Estimates, from a fitted model

ML-estimated band gap [electron-volts]
copper aluminum vanadium oxide (CuAl1.8V0.2O4) is 2.6
rubidium silver oxide (Rb3Ag8O6) is 1.8
Ga4H12Pb3S3O15 is 3.9
rubidium barium tin sulfide (Rb2BaSnS4) is 3.3
Dy(InSe2)3 is 1.1
Ca4Ge3Sb2Se3O10 is 2.7
CuGePS is 1.5
BaNaZn3Ge3F21 is 7.3
barium sodium copper oxide (Ba2NaCu3O5) is 1.0
CoAg2SiS4 is 2.2
MoSe1.5S0.5 is 1.7
GaSc(AlO3)2 (space group No. 185) is 5.8
As4CsErO12 is 4.6
barium iron osmium oxide (Ba2FeOsO6) is 1.0
rubidium lutetium selenide (Rb2Lu2Se5) (space group No. 15) is 1.8
CsI0.9Br0.1 (space group No. 221) is 5.9
nickel tantalum nitride (Ni2TaN3) is 1.2
Ba3SbAs is 0.9
praseodymium orthotantalate is 4.4
potassium zirconium iodide (K2ZrI6) (space group No. 225) is 2.2
lanthanum tin sulfide (LaSn6S8) (space group No. 148) is 1.2
EuBi2Br0.05Cl0.95O4 is 2.1
Tl0.01Na0.99SmP2S6 is 2.6
CdTe0.7O0.3 is 1.0
Y7Fe4O15 is 2.4
rubidium mercury phosphide (RbHgP) is 0.57
Cu0.42Bi1.98Sb0.02Se3 is 0.63
Tb4InSbS9 is 2.1
Ag2Ga0.4In1.6SiSe6 is 1.8
PrPbIO2 is 3.2
Ag2ZnGeS4 is 2.5
lutetium nickel titanium oxide (Lu2NiTiO6) is 2.5